Learned estimates of DFT results (not calculations).

## BaHg2O2Br2 [P4/mbm], at 300 K
ML-r2SCAN results
median heat-carrier MFP: 11.1 nm

## BiCa4AsO [I4mm, tetragonal], at 300 K
ML-r²SCAN+rVV10 results
median heat-carrier MFP: 43 nm

## Na2LaAsHSO5 [P21], at 300 K
ML-r2SCAN results
median heat-carrier MFP: 10.5 nm

## Ba4Ta2MoO12 [R3m], at 300 K
ML-r2SCAN results
median heat-carrier MFP: 14.6 nm

## Ca6N2Te3 [R-3c, rhombohedral], at 300 K
ML-r2SCAN results
median heat-carrier MFP: 28.5 nm

## Cr2GaNa3S6 [C2/m, monoclinic], at 300 K
ML-r2SCAN results
median heat-carrier MFP: 16.7 nm

## C5H11Cl2O3V [P-1, triclinic], at 300 K
ML-r²SCAN+rVV10 results
median heat-carrier MFP: 9.4 nm

## LiTbSiS4 [P212121], at 300 K
ML-r²SCAN+rVV10 results
median heat-carrier MFP: 34.3 nm

## CuCaF4 [I41/a, tetragonal], at 300 K
ML-r2SCAN results
median heat-carrier MFP: 11.6 nm

## HfCa2O4 [Pbam, orthorhombic], at 300 K
ML-r2SCAN results
median heat-carrier MFP: 27.7 nm

## CdHfP2O8 [C2/m, monoclinic], at 300 K
ML-r2SCAN results
median heat-carrier MFP: 5.6 nm

## W2VCrO8 [P2/c, monoclinic], at 300 K
ML-r²SCAN+U results
median heat-carrier MFP: 73 nm